Surrogate-model predictions

* tetragonal YSi₂(101) on a tetragonal AuI(001) substrate: ML-predicted r2SCAN+rVV10 (remark: this method failed a lab check: work of separation) work of separation 0.9 J/m²
* Re(0001) coating on α-silicon nitride-structured Si₃N₄(0001): ML-predicted r2SCAN+rVV10 (remark: this method failed its lab check) work of separation 2.6 J/m²
* Sr(111) coating on N-terminated MoN(112̄0): ML-predicted r2SCAN+rVV10 (remark: this method has passed no lab check, and failed one on pairs that react) work of separation 2.3 J/m²
* Cmcm BaPd(010) on P-4m2 CdZnTe2(100) [zincblende (110)]: ML-predicted r2SCAN+rVV10 (remark: this method failed a lab check: work of separation) work of separation 0.9 J/m²
* monoclinic NbSe₃(001) on a cubic AlAs(110) substrate: ML-predicted r2SCAN+rVV10 (remark: this method failed a lab check: work of separation) work of separation 0.5 J/m²
* hexagonal HfB₂(101̄1) on a cubic SiGe(110) substrate: ML-predicted r2SCAN+rVV10 (remark: this method failed a lab check: work of separation) work of separation 2.6 J/m²
* cubic TiRu(100) on a cubic SnTe(100) substrate: ML-predicted r2SCAN+rVV10 (remark: this method failed a lab check: work of separation) work of separation 3 J/m²
* tetragonal BaAu₂O₄(112) on a hexagonal CdSe(101̄0) substrate: ML-predicted r2SCAN+rVV10 work of separation 1.6 J/m²
* orthorhombic SrGd₂O₄(001) on an orthorhombic YF₃(010) substrate: ML-predicted r2SCAN+rVV10 work of separation 1.2 J/m²
* body-centered cubic V(110) on a tetragonal CdGeAs₂(101) substrate: ML-predicted r2SCAN+rVV10 (remark: this method failed a lab check: work of separation) work of separation 2.8 J/m²
* Fm-3m Co2MnSi(110) on Fm-3m ErSb(100): ML-predicted r2SCAN+rVV10 work of separation 2.1 J/m²
* Sc(0001) coating on NbN(001): ML-predicted r2SCAN+rVV10 (remark: this method has passed no lab check, and failed one on pairs that react) work of separation 3.2 J/m²
* cubic SrMg(110) on a tetragonal PrOBr(001) substrate: ML-predicted r2SCAN+rVV10 (remark: this method failed a lab check: work of separation) work of separation 0.3 J/m²
* Pm-3m ZrIr3(111) on P41212 Ti5Si4(001): ML-predicted r2SCAN+rVV10 work of separation 4.4 J/m²
* cubic TiIr₃(100) on an α-B₆O(0001) substrate: ML-predicted r2SCAN+rVV10 (remark: this method failed a lab check: work of separation) work of separation 4.6 J/m²
* orthorhombic Cr₃C₂(001) on a CuAu-I-type MnPt(001) substrate: ML-predicted r2SCAN+rVV10 work of separation 4.8 J/m²